Source of all values: a machine-learned model estimating the named method's output, not calculations or measurements. Some random noise has been added.

Based on surrogate r²SCAN, the dopant segregation energy (positive if the dopant prefers the semiconductor interior to every interface site) for the ZrGe (FeB type)/Si (001) interface with a single C interstitial (remark: an idealized interface) is estimated at -3.3 eV.
Going by surrogate HSE06, the incremental binding energy (separate cluster and interstitial minus the combined complex, all neutral) for interstitial Ag held at the vacancy-centred InV cluster in diamond cubic Si should be 4.12 eV.
In the surrogate HSE06 description of Ag on Ge's site next to La on Si's site in zinc-blende SiGe (F-43m, an ordered alloy), the binding energy (positive if they attract) (between neutral defects) is about 1.6 eV.
For the binding energy for neutral defects (positive means attraction) of a Na interstitial defect adjacent to a Ta atom occupying a Zn lattice site in wurtzite zinc oxide, surrogate HSE06 yields 0.1 eV.
Here the work of separation (relaxed, with the impurity staying on whichever surface gives the lower energy) for Cu (111) on molybdenum disilicide-structured WSi$_2$ (001) with 1.2e15 C atoms per square centimetre between them (remark: this method has passed no lab check, and failed one on pairs that react) is given by surrogate r2SCAN+rVV10 as 1.5 J m-2.
Property: incremental interstitial binding energy; system: Si-I containing a single Ru interstitial attached to a vacancy whose nearest neighbours include one S (remark: all defects neutral); surrogate HSE06 value: 3.4 eV.
For a system consisting of bixbyite-structured Sc$_2$O$_3$ (110) coated with Mo (110), with a sheet density of 8.8e14 C atoms per cm² at the boundary (remark: this method failed a lab check: a work of adhesion's change between two substrates), the surrogate r2SCAN+rVV10 relaxed work of adhesion is 0.85 J m-2.
Note that the surrogate HSE06 neutral-pair binding energy for a defect pair in 1L WS$_2$ with substitutional Si on the S site next to a single Bi atom replacing S is 0.8 eV.
The table lists the surrogate r2SCAN+rVV10 relaxed work of separation (cost per unit area of detaching the film, with the impurity on the more favourable face) for a film of Y (0001) on α-MoB-structured MoB (112) with C at 1.40 monolayer coverage at the interface (remark: this method has passed no lab check, and failed one on pairs that react) as about 2.1 J m-2.
For the bulk-to-interface transfer energy (dopant energy at the best interface site minus that in the semiconductor) of an interface between Mo (bcc) and Si (110) containing the Ru interstitial (remark: an idealized interface), surrogate r²SCAN yields about -2.90 eV.
